Machine-learning estimates, not calculations

| Formula | Symmetry | System | Method | Remark | Result |
|---|---|---|---|---|---|
| hexagonal BN | - | Ge substituting for B immediately neighbouring the W_B substitutional defect | ML-HSE06 | shallow levels aren't counted | -1/-2 charge-state transition energy above the VBM 5.3 eV |
| wurtzite BeO | - | Zn on Be's site next to interstitial Cr | estimated HSE06 | shallow levels aren't counted | 0/-1 charge-state transition energy above the VBM 7.85 eV |
| rutile SnO2 | - | Hf_Sn-N_O complex | estimated HSE06 | shallow levels aren't counted | thermodynamic charge transition level (+4/+3) from the valence band 0.83 eV |
| wurtzite GaN | P63mc | As_N-Cl_i pair | surrogate HSE06 | shallow levels aren't counted | +2/+1 ionization level above the VBM 0.19 eV |
| α-quartz SiO2 | P3221 | interstitial H next to interstitial K | ML-HSE06 | shallow levels aren't counted | location of ε(0/-2) above the valence band edge 7.69 eV |
| monoclinic HfO2 | - | one O atom in an interstitial position as a nearest neighbour of the Lu-on-Hf substitution | ML-predicted HSE06 | shallow levels aren't counted | 0/-1 level relative to the VBM 1.22 eV |
| AlN | - | complex formed by vanadium at an interstitial site and Na at an interstitial site | estimated HSE | shallow levels aren't counted | transition level above valence band (+2/+1) 3.59 eV |
| monoclinic ZrO2 | - | Cu-on-Zr substitution adjacent to the Y_Zr substitutional defect | surrogate HSE06 | shallow levels aren't counted | E(0/-1) − E_VBM 0.95 eV |